NbB2(10-11) [P6/mmm] with a Ti2AlN(0001) [P63/mmc] overlayer by ML-r2SCAN+rVV10 (remark: this method failed a lab check) => interfacial work of separation 4.86 J/m2
BiCuHf8O19 (P2/c) by ML-HSE06, on the structure from r2SCANh => ion-clamped dielectric constant from the HSE06 hybrid functional 5.05
LaSc0.5Ga0.5O3–CaTiO3 heterointerface, (001) orientation, at the in-plane lattice constant of CaHfO3 by an ML model of a dielectric-dependent hybrid + spin-orbit coupling (remark: this method failed a lab check) => band offset CBM(CaTiO3) − CBM(LaGa0.5Sc0.5O3) -2.78 eV
In0.75Al0.25P0.8125Sb0.1875–Al0.375In0.625As heterointerface, (110) orientation, at the in-plane lattice constant of GaSb by ML-HSE06 + spin-orbit coupling (remark: this method failed a lab check) => band offset CBM(In0.625Al0.375As) − CBM(In0.75Al0.25P0.8125Sb0.1875) -0.16 eV
β-In0.5Al0.5GaO3–β-Ga1.75In0.25O3 heterointerface, (001) orientation, at the in-plane lattice constant of β-AlGaO3 by an ML model of a dielectric-dependent hybrid + spin-orbit coupling (remark: this method failed a lab check) => band offset VBM(β-Al0.5In0.5GaO3) − VBM(β-In0.25Ga1.75O3) 0.26 eV
Al2Sc4Te9 (Fddd), absolute temperature 300 K by ML-r2SCAN => κ_lat without phonon-isotope scattering 1.64 W/(m·K)
Au6Os2PuY3Cl18 (P-1) by ML-r2SCAN+rVV10 => predicted band gap 0.57 eV
MgMoO4(110) [C2/m]/WSe2(0001) [P63/mmc], fit 2 by ML-r2SCAN+rVV10 with HSE06 band edges => band offset VBM(MgMoO4) − VBM(WSe2) -2.79 eV